Estimates for ideal, clean interfaces

monoclinic Pt3Si(10-1) on cubic ScPdSb(110)
functional: ML-predicted r2SCAN+rVV10
remark: this method failed a lab check: work of separation
work of separation: 2.59 J/m²

pyrite-type PdAs2(100) on orthorhombic LaAsTe(101)
functional: ML-predicted r2SCAN+rVV10
remark: this method failed a lab check: work of separation
work of separation: 0.83 J/m²